Machine-learning estimates (not simulated directly)

ML-r2SCAN+D4 run on TeO2Br2 in I4/m, (100) surface finished: surface energy σ = 0.15 J/m2
ML-r2SCAN meta-GGA run on ZrPb2SiO6 in R3m, no. 160, (0001)-oriented surface finished: surface energy σ = 0.81 J/m2
ML-r2SCAN+rVV10 run on Hg2Ag2Zr15Sb in R-3c, no. 167, (01-15)-oriented surface finished: surface energy σ = 2.01 J/m2
ML-r2SCAN meta-GGA run on IrTi7O16 in Immm, no. 71, (100)-oriented surface finished: surface energy σ = 0.90 J/m2
ML-r2SCAN meta-GGA run on Be3In3Si3C2N11 in C2, (30-1) surface finished: surface energy σ = 1.46 J/m2
ML-r2SCAN+rVV10 run on Ag6InGa in P-6m2, (11-20) surface finished: surface energy σ = 1.09 J/m2
ML-r2SCAN meta-GGA run on Sc4NiGe3 in Pmm2, (001) surface finished: surface energy σ = 1.00 J/m2
ML-r2SCAN+D4 run on SiPS in P-1, no. 2, (010)-oriented surface finished: surface energy σ = 0.12 J/m2
ML-r2SCAN meta-GGA run on LaZr2Si2 in P4/mbm, (201) surface finished: surface energy σ = 1.40 J/m2
ML-r2SCAN meta-GGA run on Zn16Cu7V6 in Fm-3m, no. 225, (211)-oriented surface finished: surface energy σ = 1.65 J/m2
ML-r2SCAN meta-GGA run on Hf3SiS in Cmcm, no. 63, (100)-oriented surface finished: surface energy σ = 1.84 J/m2
ML-r2SCAN meta-GGA run on Rh2GeS5 in Pnnm, (11-1) surface finished: surface energy σ = 0.59 J/m2